interface between crystalline Zr$_3$TaN$_4$ and a-HfO$_2$, with 2 O/nm² at the interface; ML-DFT-r2SCAN (remark: a learned potential made the glass); work of separation W$_{sep}$ without relaxation: 3.87 J m-2
As$_3$SeY$_4$ (space group Cmmm, no. 65), neutral point defect V$_{\mathrm{Se}}$, selenium chemical potential at its upper limit; ML-DFT-r2SCAN; E$_f$: 4.87 eV
38.4TeO₂·16.3Al₂O₃·27.9HfO₂·17.4ZrO₂ glass; ML-DFT-r2SCAN (remark: a learned potential made the glass); static k value: 15.3
NaLu3In4F14 (space group C2/m); ML-DFT-r2SCAN; electron effective mass: 0.74 m_e